Surrogate-model predictions

formula  symmetry  system  method  remark  result
β-Si3N4  -  La_Si substitution next to Si on the N site  ML-predicted HSE06  shallow levels aren't counted  energy of the +2/+1 transition above the valence band top 1.75 eV
zincblende SiGe  -  substitutional S on the Ge site adjacent to interstitial vanadium, atomically ordered alloy  ML-estimated HSE06  shallow levels aren't counted  (+1/0) charge transition level above the VBM 0.83 eV
4H-SiC  -  Cr_Si-F_C pair  ML-estimated HSE06  shallow levels aren't counted  thermodynamic +1/0 level above the valence band 1.72 eV
monoclinic ZrO2  P21/c  W on the Zr sublattice and the Fe_i defect on neighbouring sites  ML-predicted HSE06  shallow levels aren't counted  transition level above valence band (+5/+4) 1.1 eV
alpha-quartz SiO2  P3221  complex of Se at an O site and a Cr atom at an interstitial site  ML-estimated HSE06  shallow levels aren't counted  +2/+1 ionization level above the VBM 2.54 eV
monoclinic HfO2  -  Nb_Hf-Zr_Hf pair  estimated HSE06  shallow levels aren't counted  energy of the 0/-1 transition above the valence band top 4.5 eV
HfZrO4  Pc  one Sr atom in place of a host Hf atom immediately neighbouring the C-on-O substitution, an ordered alloy  estimated HSE06  shallow levels aren't counted  location of ε(-2/-4) above the valence band edge 3.9 eV
silicon  -  Pd-on-Si substitution next to the Si_i defect  ML-predicted HSE06  shallow levels aren't counted  +1/0 thermodynamic level (from VBM) 0.49 eV